Surrogate-model predictions

{"formula": "Ni3Si(111)/FeP2(001) interface", "xc": "estimated r²SCAN+rVV10", "remark": "this method failed a lab check: work of separation", "W_sep [J/m2]": 3.34}
{"formula": "P4/mmm NbIr(100) on P63/mmc Mg(0001)", "xc": "estimated r²SCAN+rVV10", "W_sep [J/m2]": 3.53}